{"compound": "(100)-oriented Sc2WO6 surface", "space_group": "P4_2/mnm, No. 136", "system": "from the bulk band edges", "method": "ML-HSE06", "ionisation energy [eV]": 8.69}
{"compound": "YbTiSbO6", "space_group": "P312", "system": "(0001) surface, from the bulk band edges", "method": "ML-r²SCAN", "ionisation energy [eV]": 7.50}
{"compound": "Hg2MgSe3", "space_group": "Cc", "system": "(010) surface, from the bulk band edges", "method": "ML-HSE06", "ionisation energy [eV]": 6.23}
{"compound": "(100)-oriented CaBe3O4 surface", "space_group": "Pm-3n, No. 223", "system": "from the bulk band edges", "method": "ML-HSE06", "ionisation energy [eV]": 5.79}
{"compound": "(01-11)-oriented Ba3CdTa2O9 surface", "space_group": "P-3m1, No. 164", "system": "from the bulk band edges", "method": "ML-r²SCAN", "ionisation energy [eV]": 4.97}
{"compound": "(001)-oriented Si13As9 surface", "space_group": "P2/m, No. 10", "system": "from the bulk band edges", "method": "ML-HSE06", "ionisation energy [eV]": 5.38}
{"compound": "HfZnO4", "space_group": "I41md", "system": "(110) surface, from the bulk band edges", "method": "ML-HSE06", "ionisation energy [eV]": 7.46}
{"compound": "(110)-oriented GaAlSb2 surface", "space_group": "I-42d, No. 122", "system": "from the bulk band edges", "method": "ML-r²SCAN+rVV10", "ionisation energy [eV]": 4.87}